Formula  Space group  Case  Functional  Carbon adsorption energy calculated with the RPBE functional [eV]
Y₄Ru₂OsGa₅  P4/mmm, No. 123  (001) surface plane  ML-RPBE  2.37